Machine-learning estimates, not calculations

## Ga2O3 in C2/m, interstitial N diffusion, β-phase, charge -1
surrogate r2SCAN results
migration barrier: 1.16 eV

## wurtzite ZnO, Ag substituting for Zn next to Lu on the Zn site
estimated HSE06 results
binding energy of the +1 complex: 0.15 eV

## HfZrO4 in Pc, nearest-neighbour pair of In substituting for Zr and the Zr vacancy, an ordered alloy
surrogate HSE06 results
binding energy (attraction positive) for In_Zr(0) + v_Zr(0) → In_Zr–v_Zr(0): 0.83 eV

## silicon, N_i defect and Be on the Si sublattice side by side
ML-estimated HSE06 results
energy released by the reaction Be_Si(-2) + N_i(+1) → Be_Si–N_i(-1): 1.74 eV

## zinc-blende CdTe, As_Te substitution next to Zr in place of one Cd atom
ML-estimated HSE06 results
neutral-state association energy: 2.1 eV

## Ge (germanium), substitutional vanadium complexed with substitutional Si
ML-HSE06 results
binding energy (Si_Ge× + vanadium_Ge′ → (Si_Ge-vanadium_Ge)′, isolated defects minus complex): -0.01 eV

## zinc-blende GaAs, substitutional K on the Ga site in the first coordination shell of a single Li interstitial
surrogate HSE06 results
binding energy of the -1 complex: 0.85 eV

## monoclinic ZrO2, Li_Zr-N_i complex
surrogate HSE06 results
association energy for Li_Zr(-1) + N_i(+1) → Li_Zr–N_i(0): 3.37 eV

## ZnSe in F-43m, interstitial Mn atom, q = +3, zinc-blende
ML-r2SCAN results
migration barrier: 0.83 eV

## α-Al2O3, Ca_Al-Mn_i pair
ML-estimated HSE06 results
remark: shallow levels aren't counted
transition level above valence band (-1/-2): 7.56 eV

## sinoite (Si2N2O), N monovacancy as a nearest neighbour of the Mn interstitial
ML-estimated HSE06 results
remark: shallow levels aren't counted
+2/+1 level relative to the VBM: 1.3 eV

## monoclinic HfO2 in P21/c, Ni at a site normally held by Hf and the C interstitial side by side
ML-HSE06 results
remark: shallow levels aren't counted
CBM-referenced depth of ε(+2/0): 2.43 eV